TmMo6S8 [R-3], (11-20) surface; ML-RPBE; CO adsorption energy (RPBE) -1.1 eV